At the ML-DFT-r2SCAN level, a (101)-oriented surface of beryllium molybdate [I41/amd] (from the bulk band edges) shows an ionization energy of 7.82 eV.

At the ML-DFT-HSE06 level, the (100) surface of RbAgSe4 [P212121] (from the bulk band edges) shows an ionization energy of 5.36 eV.

At the ML-DFT-HSE06 level, the (01-12) surface of RbMgH3 [R-3m] (from the bulk band edges) shows an ionization energy of 4.56 eV.

At the ML-DFT-HSE06 level, a (101)-oriented surface of CrBiN3 [Pnma] (from the bulk band edges) shows an ionization energy of 4.96 eV.

At the ML-DFT-r2SCAN level, the (10-10) surface of MgBPO5 [P3121] (from the bulk band edges) shows an ionization energy of 8.80 eV.

At the ML-DFT-HSE06 level, a (011)-oriented surface of SrRbAsS4 [Pnma] (from the bulk band edges) shows an ionization energy of 5.52 eV.

According to ML-r²SCAN+rVV10, a (021)-oriented surface of InBiTe3 [Pnma] (from the bulk band edges) has an ionization energy of 5.31 eV.

According to ML-r²SCAN+rVV10, a (010)-oriented surface of Hf3Y6Ca3Ge6Te2Se22 [Cc] (from the bulk band edges) has an ionization energy of 5.03 eV.

According to ML-DFT-r2SCAN, the (02-21) surface of Ba4CdFe6B2O17 [P3] (from the bulk band edges) has an ionization energy of 5.40 eV.

At the ML-DFT-HSE06 level, a (001)-oriented surface of C8HN4O2La [P21/c] (from the bulk band edges) shows an ionization energy of 7.52 eV.

According to ML-r²SCAN+rVV10, a (10-12)-oriented surface of Tl2P2S6 [P-3] (from the bulk band edges) has an ionization energy of 5.97 eV.

According to ML-r²SCAN+rVV10, a (001)-oriented surface of Al4Sb3As [I-42m] (from the bulk band edges) has an ionization energy of 5.35 eV.

At the ML-DFT-HSE06 level, a (110)-oriented surface of KBTe2 [I-42d] (from the bulk band edges) shows an ionization energy of 4.36 eV.

According to ML-DFT-HSE06, a (212)-oriented surface of MgCaAsF [Pmmm] (from the bulk band edges) has an ionization energy of 4.14 eV.

At the ML-DFT-r2SCAN level, a (211)-oriented surface of Mg4P6N12Se [I-43m] (from the bulk band edges) shows an ionization energy of 6.68 eV.

According to ML-DFT-r2SCAN, a (101)-oriented surface of SeAl2Si [I-42d] (from the bulk band edges) has an ionization energy of 5.12 eV.

According to ML-DFT-HSE06, a (100)-oriented surface of NbScNaKO5 [P4/nmm] (from the bulk band edges) has an ionization energy of 5.17 eV.

According to ML-DFT-r2SCAN, a (001)-oriented surface of CH7N3O4S [P21/c] (from the bulk band edges) has an ionization energy of 7.21 eV.

At the ML-DFT-r2SCAN level, a (011)-oriented surface of B2C4N15O3 [P-1] (from the bulk band edges) shows an ionization energy of 7.53 eV.

At the ML-DFT-HSE06 level, a (001)-oriented surface of MnK2GeSe4 [I-42m] (from the bulk band edges) shows an ionization energy of 5.17 eV.

According to ML-DFT-r2SCAN, a (100)-oriented surface of strontium titanium trioxide [Pm-3m] (from the bulk band edges) has an ionization energy of 5.34 eV.

At the ML-DFT-r2SCAN level, a (10-12)-oriented surface of AlLa3SiS7 [P63] (from the bulk band edges) shows an ionization energy of 4.47 eV.

According to ML-r²SCAN+U, a (010)-oriented surface of BiTiS4 [Cm] (from the bulk band edges) has an ionization energy of 5.61 eV.

According to ML-DFT-HSE06, a (012)-oriented surface of SnInF7 [P21/c] (from the bulk band edges) has an ionization energy of 12.00 eV.